Estimated by a model fitted to DFT

Crystal  Method  Work of separation [J m-2]
I4_1/a CaWO4(112)/R-3m RbLuO2(10-14) stack  estimated r2SCAN+rVV10  0.8